According to ML-r2SCAN, triclinic Gd2 O4 Si1 Te1 (P$\bar{1}$) (at 300 K) has a median group velocity v$_g$ of the heat carriers of 2.1 km s⁻¹.
According to ML-r²SCAN+rVV10, monoclinic Al1 Li1 S6 Sn2 (C2/c) (at 300 K) has a median group velocity v$_g$ of the heat carriers of 2.3 km s⁻¹.
According to ML-r2SCAN, hexagonal In1 La3 Si1 Te7 (P6$_3$) (at 300 K) has a median group velocity v$_g$ of the heat carriers of 1.5 km s⁻¹.
At the ML-r2SCAN level, orthorhombic As11 Rb2 S4 Se9 Tl15 (Pmm2) (at 300 K) shows a median group velocity v$_g$ of the heat carriers of 1.05 km s⁻¹.
According to ML-r²SCAN+rVV10, triclinic O14 Sb9 Sr6 Y3 (P$\bar{1}$) (at 300 K) has a median group velocity v$_g$ of the heat carriers of 2.1 km s⁻¹.
At the ML-r²SCAN+rVV10 level, monoclinic Cu1 O4 P1 (C2/c) (at 300 K) shows a median group velocity v$_g$ of the heat carriers of 3.4 km s⁻¹.
At the ML-r2SCAN level, orthorhombic Ba2 Cu1 O8 Ta2 (Fddd) (at 300 K) shows a median group velocity v$_g$ of the heat carriers of 2.4 km s⁻¹.
At the ML-r²SCAN+U+rVV10 level, monoclinic Cl3 Co1 Li1 (P2$_1$/m) (at 300 K) shows a median group velocity v$_g$ of the heat carriers of 2.1 km s⁻¹.
According to ML-r2SCAN, monoclinic B2 Ca1 Sb6 (P2$_1$/c) (at 300 K) has a median group velocity v$_g$ of the heat carriers of 1.6 km s⁻¹.
According to ML-r2SCAN, monoclinic Ca1 F6 Sn1 (Cm) (at 300 K) has a median group velocity v$_g$ of the heat carriers of 2.2 km s⁻¹.
According to ML-r2SCAN, corundum-type Mg$_4$Nb$_2$O$_9$ (at 300 K) has a median group velocity v$_g$ of the heat carriers of 4.1 km s⁻¹.
According to ML-r2SCAN, rhombohedral Ag1 Ga1 O2 (R$\bar{3}$m) (at 300 K) has a median group velocity v$_g$ of the heat carriers of 3.7 km s⁻¹.
According to ML-r2SCAN, tetragonal N2 Sr1 Ti1 (I$\bar{4}$2d) (at 300 K) has a median group velocity v$_g$ of the heat carriers of 3.1 km s⁻¹.
At the ML-r²SCAN+rVV10 level, rhombohedral Al2 Mg3 Se6 (R3) (at 300 K) shows a median group velocity v$_g$ of the heat carriers of 2.0 km s⁻¹.
At the ML-r2SCAN level, Zn3WO6 (R3) (at 300 K) shows a median group velocity v$_g$ of the heat carriers of 2.7 km s⁻¹.
At the ML-r²SCAN+U level, AgCr3O8 (C2/m) (at 300 K) shows a median group velocity v$_g$ of the heat carriers of 2.3 km s⁻¹.